formula, symmetry, method, electronic permittivity
monoclinic AgYCaS3, C2/m, ML-r2SCAN meta-GGA, 6.3